These calculated values have been blurred a little, so none is exact.

Method: approximate dielectric-dependent hybrid+SOC; property: conduction band offset Ec(second layer) − Ec(first layer); structure: the CaSnO3/CaHf0.75Ge0.25O3 interface, coherently strained to (001)-oriented CaHf0.75Ge0.25O3 (remark: this method failed a lab check: barrier for electrons); value: about 1.59 eV.
As for the CdSe0.1875Te0.8125/MgS0.0625Te0.9375 interface, coherently strained to (110)-oriented MgS0.0625Te0.9375, the conduction band offset Ec(second layer) − Ec(first layer) with approximate HSE06+SOC comes out at 1.06 eV.
For the β-AlGaO3/β-Al1.25Ga0.75O3 interface, coherently strained to (−201)-oriented β-Al0.25Ga1.75O3, approximate dielectric-dependent hybrid+SOC gives the conduction band offset Ec(second layer) − Ec(first layer) as 0.1 eV.
For K0.5Na0.5Ta0.5Nb0.5O3/AgTa0.5Nb0.5O3 on K0.5Na0.5Ta0.5Nb0.5O3(001) (remark: this method failed a lab check: barrier for electrons), the conduction band offset Ec(second layer) − Ec(first layer) expected from approximate dielectric-dependent hybrid+SOC is 0.10 eV.
For the Al0.5625Ga0.4375As0.25Sb0.75/InAs interface, coherently strained to (001)-oriented GaSb, we find the approximate HSE06+SOC conduction band offset Ec(second layer) − Ec(first layer) to be -1.39 eV.
The conduction band offset Ec(second layer) − Ec(first layer) obtained with approximate dielectric-dependent hybrid+SOC for the K0.5Ag0.5SbO3/KTaO3 interface, coherently strained to (001)-oriented K0.5Ag0.5SbO3 (remark: this method failed a lab check: barrier for electrons) is 2.01 eV.
If you need the conduction band offset Ec(second layer) − Ec(first layer) for AlAs0.1875P0.8125/In0.125Al0.875As on GaAs(001), approximate HSE06+SOC gives about 0.3 eV.
The approximate HSE06+SOC number for the conduction band offset Ec(second layer) − Ec(first layer) of the ZnSe/In0.3125Ga0.6875As interface, coherently strained to (110)-oriented GaAs (remark: this method failed a lab check: barrier for electrons) is -0.56 eV.
Within the approximate HSE06+SOC approximation, the conduction band offset Ec(second layer) − Ec(first layer) for the Al0.5Ga0.5N/Al0.1875Ga0.8125N interface, coherently strained to (0001)-oriented AlN takes the value -0.03 eV.
Applied to the Al0.5Ga0.5Sb/In0.125Al0.125Ga0.75Sb interface, coherently strained to (001)-oriented InAs, approximate HSE06+SOC gives the conduction band offset Ec(second layer) − Ec(first layer) as -0.32 eV.
